Every entry in this file is a machine-learned estimate of what the listed functional would return, not a calculated or measured result. Some random noise has been added.

Next is monolayer WS2 with an adsorbed Cr atom sitting right next to Bi occupying one S site, where surrogate HSE06 puts the pair dissociation energy (energy needed to split the neutral pair into isolated neutral defects) at about 1.6 eV.
We consider Cl substituting for As with an empty As lattice site as its nearest neighbour in In0.5Ga0.5As, with In and Ga in alternate (001) planes (the real alloy is mostly random), for which the surrogate HSE06 pair stabilization energy (energy saved by combining two neutral defects into a neutral complex) is about 1.3 eV.
We consider rock-salt MgO containing P occupying one O site and N occupying one O site as nearest neighbours, for which the surrogate HSE06 neutral-state binding energy is -0.3 eV.
Property: pair binding energy; system: the 1NN complex of Ag at an interstitial site with a single Ti atom replacing Si in SiC (P63mc) (remark: all defects neutral); surrogate HSE06 value: about 2.0 eV.
